formula; symmetry; method; electron density of states mass [m_e]
BBaKO3; P6_3/mmc, hexagonal; ML-r2SCAN; 0.5